ML-r²SCAN+rVV10 with HSE06 band edges gives P-3m1 Ag2BaS2(10-11) on P21/c Ba2TiO4(001) a valence offset (film less substrate) of 1.77 eV. ML-r²SCAN+rVV10 with HSE06 band edges predicts that F-43m ScPtSb(110) on P4/nmm Bi2OS2(001) has a valence offset (film less substrate) of 1.45 eV. ML-r²SCAN+rVV10 with HSE06 band edges gives CuBS2 (101) grown on copper indium sulfide (110) a valence offset (film less substrate) of -0.07 eV. ML-r²SCAN+rVV10 with HSE06 band edges predicts that lead telluride (110) grown on copper gallium diselenide (103) has a valence offset (film less substrate) of 0.03 eV. ML-r²SCAN+rVV10 with HSE06 band edges predicts that barium nickelate (11-20) grown on calcium peroxide (001) has a valence offset (film less substrate) of -0.75 eV. ML-r²SCAN+rVV10 with HSE06 band edges gives hexagonal cadmium sulfide (0001)B grown on copper zinc germanium sulfide (001) a valence offset (film less substrate) of -0.46 eV. ML-r²SCAN+rVV10 with HSE06 band edges predicts that I-42d AgInSe2(110) on Pnma SrZnO2(101) has a valence offset (film less substrate) of 1.11 eV. ML-r²SCAN+rVV10 with HSE06 band edges predicts that Si2CN4 (100) grown on barium hexafluorogermanate (01-12) has a valence offset (film less substrate) of 3.82 eV. ML-r²SCAN+rVV10 with HSE06 band edges predicts that calcium selenide (100) grown on SrSi6N8 (100) has a valence offset (film less substrate) of 0.90 eV. ML-r²SCAN+rVV10 with HSE06 band edges gives LaSb5O12 (10-14) grown on potassium auride oxide (110) a valence offset (film less substrate) of -2.40 eV. ML-r²SCAN+rVV10 with HSE06 band edges gives zirconium silicate (100) grown on trigonal silica (10-10) a valence offset (film less substrate) of 0.29 eV. ML-r²SCAN+rVV10 with HSE06 band edges gives cubic cadmium selenide (100) grown on orthorhombic perovskite barium titanate (100) a valence offset (film less substrate) of 2.22 eV. ML-r²SCAN+rVV10 with HSE06 band edges predicts that P63mc GaN(11-20) on F-43m GaAs(111)A, fit 2 has a valence offset (film less substrate) of -1.52 eV. ML-r²SCAN+rVV10 with HSE06 band edges predicts that indium monosulfide (010) grown on niobium dioxide (100) has a valence offset (film less substrate) of -0.46 eV. ML-r²SCAN+rVV10 with HSE06 band edges predicts that GeAsSe (001) grown on silicon (110) has a valence offset (film less substrate) of -0.55 eV. ML-r²SCAN+rVV10 with HSE06 band edges gives strontium stannate (001) grown on copper gallium sulfide (101) a valence offset (film less substrate) of -2.61 eV. ML-r²SCAN+rVV10 with HSE06 band edges gives ceria (110) grown on indium phosphide (110) a valence offset (film less substrate) of -2.29 eV. ML-r²SCAN+rVV10 with HSE06 band edges predicts that tantalum pentoxide (100) grown on strontium orthovanadate (0001) has a valence offset (film less substrate) of -0.42 eV. ML-r²SCAN+rVV10 with HSE06 band edges predicts that Cu2CdSnTe4 (001) grown on HfPdSn (110), coincidence cell 3 has a valence offset (film less substrate) of -0.05 eV. ML-r²SCAN+rVV10 with HSE06 band edges gives lithium bromide (110) grown on aluminum nitride (10-10) a valence offset (film less substrate) of -0.67 eV. ML-r²SCAN+rVV10 with HSE06 band edges gives hexagonal cadmium selenide (10-10) grown on magnesium iodide (0001) a valence offset (film less substrate) of 0.76 eV. ML-r²SCAN+rVV10 with HSE06 band edges gives potassium magnesium fluoride (100) grown on strontium stannate (010) a valence offset (film less substrate) of -3.10 eV. ML-r²SCAN+rVV10 with HSE06 band edges gives P63/mmc InSe(0001) on R-3m GeSb2Te4(0001) a valence offset (film less substrate) of -0.95 eV. ML-r²SCAN+rVV10 with HSE06 band edges gives SrP (10-10) grown on tin selenide (010) (Cmcm) a valence offset (film less substrate) of -0.08 eV.